# Predictions of a model fitted to DFT for possibly hypothetical materials (not simulated directly)

When Sr3BeAl4H5Cl15 (Pna21, orthorhombic) is calculated with ML-r2SCAN, the isochoric specific heat capacity (298 K) is 0.620 J/(g K).

We ran ML-r2SCAN+rVV10 shifted to the HSE06 gap on B18H13N3 (P-1, triclinic) and found that its predicted E_onset − Eg is 0.077 eV.

We ran ML-r2SCAN+rVV10 on TmOI(001) (P4/nmm) covered by Ag(100) (Fm-3m) and found that its interface dipole (ID) is 0.86 eV.

We ran ML-r2SCAN+rVV10 shifted to the HSE06 gap on BaAlO(BO3) (P-6, hexagonal) and found that its Abbe value is 63.

When GeTe(11-20) (R3m) covered by RbBr(110) (Fm-3m) is calculated with ML-r2SCAN+rVV10 with HSE06 band edges, the conduction-band offset (RbBr minus GeTe) is 2.12 eV.

When Zr2NiIr (Pmn21, orthorhombic) is calculated with ML-r2SCAN, the maximum plasma frequency is 3.64 eV.

When CaZnGeSe4 (I4/mmm) is calculated with ML-r2SCAN+rVV10, the predicted band gap volume deformation potential is 1.23 eV.

We ran ML-r2SCAN on TbGa4Co2B (I4/mmm, tetragonal) and found that its interband contribution to ε2 at 1 eV is 29.5.

We ran ML-r2SCAN on LaMnIn5SiPd3 (P31m) and found that its interband contribution to ε2 at 3 eV is 12.4.

We ran ML-r2SCAN on ScRu2 (Fd-3m) and found that its μ_0M_s is 0.086 T.

We ran ML-DD-r2SCANH with spin-orbit coupling on CaSn2S3 (Pnma, orthorhombic) and found that its smallest vertical gap relative to the band gap Eg, both from DD-r2SCANH is 0.077 eV.

When CuBBrS (Cc, monoclinic) is calculated with ML-DD-r2SCANH with spin-orbit coupling, the smallest vertical gap relative to the band gap Eg, both from DD-r2SCANH is 0.053 eV.